Neural-network predictions for real and hypothetical materials.

## Fm-3m TaN(100) on I-42d CdGeAs2(101)
ML-r2SCAN+rVV10 results
remark: this method failed a lab check
work of separation (WoS): 1.26 J/m2